| compound | symmetry | system | method | remark | result |
|---|---|---|---|---|---|
| W₃S₂ | Aem2, orthorhombic | neutral V_{W}, in the tungsten-rich limit | ML-r²SCAN | - | formation energy 2.20 eV |
| LaMnGe₂ | P1̄, triclinic | neutral V_{Mn}, in the manganese-rich limit | ML-r²SCAN | - | formation energy 0.59 eV |
| β-Lu₀.₂₅In₀.₂₅Ga₁.₅O₃/β-AlGaO₃ interface, strained to β-Al₀.₇₅Ga₁.₂₅O₃ (2̄01) | - | - | an ML model of a dielectric-dependent hybrid + SOC | this method failed a lab check | hole barrier from the first layer into the second 0.50 eV |
| amorphous Pb71Ta22La7 oxide | - | - | ML-r2SCAN with HSE06's shift | a learned potential made the glass; this method failed a lab check | predicted Tauc gap 3.08 eV |
| Mg (101̄0)/1L-SnO contact | - | - | ML-r2SCAN+rVV10 | - | unrelaxed work of separation 0.37 J/m² |
| amorphous Zr37Ta29Y17Sc17 oxide | - | - | ML-r2SCAN+rVV10 | a learned potential made the glass | formation energy -3.54 eV/atom |
| Cd₃ZnTe₄ | I4̄2m, tetragonal | Tb_{Cd} | ML-HSE | further charges may be stable; 4f levels left out | transition level above valence band (+1/0) 1.72 eV |
| Pd₃Hg₅Te | Pnma, orthorhombic | - | ML-r2SCAN+rVV10 | - | shear modulus 19.1 GPa |
| TiSn3O8 | Immm | V on Sn's site | ML-HSE | further charges may be stable | transition level above valence band (0/-1) 2.35 eV |
| interface between Fe (110) and Zr-ended orthorhombic perovskite-type SrZrO₃ (101) | - | - | ML-r2SCAN+rVV10 with HSE06 band edges | - | electron barrier 1.85 eV |
| cubic Laves phase YbPt₂ | - | Pt–Yb antisite pair, charge: 0 | ML-r²SCAN | - | energy to exchange two nearby atoms 3.57 eV |
| In₀.₇₅Al₀.₂₅P₀.₉₃₇₅Sb₀.₀₆₂₅/AlSb interface, strained to GaAs (001) | - | - | ML-HSE06 + SOC | this method failed a lab check | hole barrier from the first layer into the second -0.97 eV |